Surrogate-model predictions

At the ML-estimated r²SCAN+rVV10 level, the hexagonal NiSb(0001)/hexagonal MoC(10-10) interface shows a work of separation of 3.91 J/m².

According to ML-estimated r²SCAN+rVV10, RuAl(110) on top of bixbyite-type Sc2O3(110) (remark: this method failed a lab check: a work of adhesion's change between two substrates) has a work of separation of 1.36 J/m².

At the ML-estimated r²SCAN+rVV10 level, Cr(110) on top of B-terminated CuAl2-type Mo2B(001) (remark: this method has passed no lab check, and failed one on pairs that react) shows a work of separation of 4.91 J/m².

At the ML-estimated r²SCAN+rVV10 level, the cubic SrTl(100)/hexagonal YSF(0001) interface (remark: this method failed a lab check: work of separation) shows a work of separation of 1.21 J/m².

At the ML-estimated r²SCAN+rVV10 level, P63/mcm Ti5Si3(0001) on R-3m RbSmO2(0001) (remark: this method failed a lab check: work of separation) shows a work of separation of 0.81 J/m².

According to ML-estimated r²SCAN+rVV10, P63mc GaN(11-20) on R-3c Fe2O3(01-12) has a work of separation of 2.84 J/m².

According to ML-estimated r²SCAN+rVV10, the hexagonal Na3P(10-10)/hexagonal Na3As(0001) interface has a work of separation of 0.71 J/m².

According to ML-estimated r²SCAN+rVV10, the hexagonal Cr2AlC(0001)/orthorhombic OsP2(001) interface (remark: this method failed a lab check: work of separation) has a work of separation of 4.75 J/m².

According to ML-estimated r²SCAN+rVV10, the hexagonal Tc(10-10)/hexagonal Pr(0001) interface has a work of separation of 3.46 J/m².

According to ML-estimated r²SCAN+rVV10, the trigonal SrMg2Sb2(0001)/trigonal Ac2O3(0001) interface has a work of separation of 0.95 J/m².

According to ML-estimated r²SCAN+rVV10, P41212 SiO2(100) on P213 RuGe(110) has a work of separation of 2.04 J/m².

At the ML-estimated r²SCAN+rVV10 level, the α-Tl(10-10)/high-temperature BaSiO3(001) interface (remark: this method failed a lab check: work of separation) shows a work of separation of 0.5 J/m².

At the ML-estimated r²SCAN+rVV10 level, the cubic LuMg(110)/stannite-type Cu2CdGeTe4(001) interface (remark: this method failed a lab check: work of separation) shows a work of separation of 1.95 J/m².

According to ML-estimated r²SCAN+rVV10, the orthorhombic Ta5B6(111)/face-centered cubic Pt(100) interface has a work of separation of 5.05 J/m².

At the ML-estimated r²SCAN+rVV10 level, the cubic Pd13Te3(100)/cubic YPd3(100) interface shows a work of separation of 3.26 J/m².

According to ML-estimated r²SCAN+rVV10, the orthorhombic NiSi(001)/hexagonal Nb3Se4(10-10) interface has a work of separation of 1.89 J/m².

At the ML-estimated r²SCAN+rVV10 level, Co(0001) on top of fluorite-type CdF2(111) (remark: this method failed a lab check: a work of adhesion's change between two substrates) shows a work of separation of 0.85 J/m².

According to ML-estimated r²SCAN+rVV10, the tetragonal Ga2Te5(100)/β-Li3Sb(111) interface has a work of separation of 0.54 J/m².

At the ML-estimated r²SCAN+rVV10 level, Fm-3m Ir2P(111) on Fm-3m KBr(100) (remark: this method failed a lab check: work of separation) shows a work of separation of 0.44 J/m².

According to ML-estimated r²SCAN+rVV10, the cubic Ir(100)/SiO2(001) (I-42d) interface (remark: this method failed a lab check: work of separation) has a work of separation of 2.02 J/m².

According to ML-estimated r²SCAN+rVV10, Cmcm BaZnOS(010) on P4/nmm LaOF(100) has a work of separation of 0.53 J/m².

According to ML-estimated r²SCAN+rVV10, the cubic TiRu(111)/monoclinic HfTe3(001) interface has a work of separation of 2.37 J/m².

At the ML-estimated r²SCAN+rVV10 level, P21/m TiS3(001) on F-43m BeTe(110) shows a work of separation of 0.21 J/m².

According to ML-estimated r²SCAN+rVV10, P63/mmc Sr(0001) on Pnma Ni2Si(100) has a work of separation of 2.55 J/m².